Estimated by a model fitted to DFT

{"formula": "m-HfO2", "case": "Mn at the Hf position paired with interstitial Cu", "xc": "ML-estimated HSE06", "remark": "shallow levels aren't counted", "(+1/0) level's depth below the conduction band minimum [eV]": 3.56}